Machine-learning estimates, not calculations

Calculations on zircon-type YVO4 (110)/rhombohedral Ga2O3 (10-11) with surrogate r²SCAN+rVV10 yield a work per unit area to separate the interface into two free surfaces of 1.2 J m-2.

With surrogate r²SCAN+rVV10, we obtain for trigonal Ti3O (0001)/cubic SrO (100) (remark: this method failed a lab check: work of separation) a work per unit area to separate the interface into two free surfaces of 1.3 J m-2.

Calculations on cubic SrPd2 (100)/full-Heusler Co2FeAl (110) with surrogate r²SCAN+rVV10 yield a work per unit area to separate the interface into two free surfaces of 2.8 J m-2.

With surrogate r²SCAN+rVV10, we obtain for I4/mmm In(101) on P63/mmc La(0001) a work per unit area to separate the interface into two free surfaces of 2 J m-2.

Calculations on cubic perovskite RbCaF3 (100)/post-perovskite CaPtO3 (001) with surrogate r²SCAN+rVV10 yield a work per unit area to separate the interface into two free surfaces of 1.2 J m-2.

Calculations on Pm-3m KZnF3(100) on Pnma Sb2Se3(100) with surrogate r²SCAN+rVV10 yield a work per unit area to separate the interface into two free surfaces of 0.3 J m-2.

Calculations on rutile-type IrO2 (100)/MgCu2-type HfMo2 (110) with surrogate r²SCAN+rVV10 yield a work per unit area to separate the interface into two free surfaces of 5.5 J m-2.

With surrogate r²SCAN+rVV10, we obtain for cubic ScSb (100)/hexagonal AlN (10-10) (remark: this method failed a lab check: work of separation) a work per unit area to separate the interface into two free surfaces of 1.5 J m-2.

With surrogate r²SCAN+rVV10, we obtain for cubic ZrRh3 (111)/D8m W5Si3 (101) a work per unit area to separate the interface into two free surfaces of 4.8 J m-2.

With surrogate r²SCAN+rVV10, we obtain for P4/nmm LaOBr(001) on I-42d AgGaS2(101) a work per unit area to separate the interface into two free surfaces of 0.2 J m-2.

Calculations on α-Co2Si (101)/rhombohedral KPrS2 (0001) with surrogate r²SCAN+rVV10 (remark: this method failed a lab check: work of separation) yield a work per unit area to separate the interface into two free surfaces of 0.6 J m-2.

Calculations on R-3m RbLuO2(0001) on I4/mcm KN3(100) with surrogate r²SCAN+rVV10 yield a work per unit area to separate the interface into two free surfaces of 0.3 J m-2.

Calculations on Pnma TiSi(110) on Pm-3m YPd3(110) with surrogate r²SCAN+rVV10 yield a work per unit area to separate the interface into two free surfaces of 3.5 J m-2.

With surrogate r²SCAN+rVV10, we obtain for tetragonal YSi2 (001)/orthorhombic Sb2Se3 (100) (remark: this method failed a lab check: work of separation) a work per unit area to separate the interface into two free surfaces of 0.5 J m-2.

Calculations on hexagonal YSi2 (10-11)/monoclinic BiVO4 (010) with surrogate r²SCAN+rVV10 (remark: this method failed a lab check: work of separation) yield a work per unit area to separate the interface into two free surfaces of 1.2 J m-2.

With surrogate r²SCAN+rVV10, we obtain for I4/mmm ZrH2(101) on F-43m BAs(111)A (remark: this method failed a lab check: work of separation) a work per unit area to separate the interface into two free surfaces of 2.8 J m-2.